Surrogate-model predictions

According to ML-estimated r²SCAN+rVV10, the oP$_{10}$-CrB$_{4}$ (101)/hexagonal Nb$_{4}$AlC$_{3}$ (0001) interface has a work of separation of 5 J/m². At the ML-estimated r²SCAN+rVV10 level, Pm-3m ScAl3(110) on P63/mmc Nb2GaC(0001) shows a work of separation of 3.6 J/m². According to ML-estimated r²SCAN+rVV10, the rhombohedral Al$_{2}$O$_{3}$ (0001)/trigonal AlPO$_{4}$ (0001) interface has a work of separation of 2.9 J/m². At the ML-estimated r²SCAN+rVV10 level, I41md NbAs(103) on P41212 TeO2(110) (remark: this method failed a lab check: work of separation) shows a work of separation of 0.9 J/m². According to ML-estimated r²SCAN+rVV10, the CsCl-type YbPd (111)/ilmenite-type CaSnO$_{3}$ (01-12) interface (remark: this method failed a lab check: work of separation) has a work of separation of 1.8 J/m². According to ML-estimated r²SCAN+rVV10, Fm-3m YSb(100) on Fm-3m MnO(100) (remark: this method failed a lab check: work of separation) has a work of separation of 1.1 J/m². According to ML-estimated r²SCAN+rVV10, Fm-3m ThSe(100) on P-3m1 MgAl2C2(0001) (remark: this method failed a lab check: work of separation) has a work of separation of 0.9 J/m². According to ML-estimated r²SCAN+rVV10, the trigonal MgBr$_{2}$ (0001)/rhombohedral RbSmSe$_{2}$ (10-14) interface has a work of separation of 0.2 J/m². According to ML-estimated r²SCAN+rVV10, Fm-3m Al(100) on P42/mnm CoF2(100) (remark: this method failed a lab check: work of separation) has a work of separation of 1.3 J/m². According to ML-estimated r²SCAN+rVV10, the D03 Fe$_{3}$Al (100)/hcp Lu (10-10) interface has a work of separation of 3.6 J/m². At the ML-estimated r²SCAN+rVV10 level, the tetragonal FeNi (001)/hexagonal Li$_{3}$P (10-10) interface (remark: this method failed a lab check: work of separation) shows a work of separation of 1.3 J/m². At the ML-estimated r²SCAN+rVV10 level, Pm-3n Nb3Au(111) on F-43m NiMnSb(111) shows a work of separation of 3.7 J/m². At the ML-estimated r²SCAN+rVV10 level, the hexagonal WC (11-20)/orthorhombic RuP$_{2}$ (010) interface (remark: this method failed a lab check: work of separation) shows a work of separation of 4.2 J/m². At the ML-estimated r²SCAN+rVV10 level, Pt (001) bonded to Li$_{3}$PO$_{4}$ (110) (remark: this method failed a lab check: a work of adhesion's change between two substrates) shows a work of separation of 0.7 J/m². At the ML-estimated r²SCAN+rVV10 level, P63/mmc Ru(0001) on I4/mcm CuAl2(101) shows a work of separation of 4.2 J/m². According to ML-estimated r²SCAN+rVV10, Be (0001) bonded to PdSi (111) (remark: this method has passed no lab check, and failed one on pairs that react) has a work of separation of 2.3 J/m². According to ML-estimated r²SCAN+rVV10, the hexagonal Mg (0001)/rock-salt NdTe (100) interface has a work of separation of 0.8 J/m². At the ML-estimated r²SCAN+rVV10 level, the B2 ErMg (110)/ferroelectric orthorhombic ZrO$_{2}$ (100) interface (remark: this method failed a lab check: work of separation) shows a work of separation of 2.1 J/m². According to ML-estimated r²SCAN+rVV10, R-3m PtCoO2(01-12) on Pnnm FeSe2(010) (remark: this method failed a lab check: work of separation) has a work of separation of 0.9 J/m². According to ML-estimated r²SCAN+rVV10, the cubic LuRh$_{2}$ (100)/hexagonal Nd (0001) interface has a work of separation of 3.3 J/m². At the ML-estimated r²SCAN+rVV10 level, P63/mmc Zr(0001) on F-43m SiC(111)A (remark: this method failed a lab check: work of separation) shows a work of separation of 5.3 J/m². According to ML-estimated r²SCAN+rVV10, the monoclinic CuAl (001)/cubic CsAu (110) interface (remark: this method failed a lab check: work of separation) has a work of separation of 1.2 J/m². At the ML-estimated r²SCAN+rVV10 level, the L12 ThRh$_{3}$ (100)/hexagonal VB$_{2}$ (10-12) interface shows a work of separation of 5.6 J/m². At the ML-estimated r²SCAN+rVV10 level, the hexagonal Cr$_{2}$AlC (10-10)/cubic PbSe (110) interface (remark: this method failed a lab check: work of separation) shows a work of separation of 1 J/m².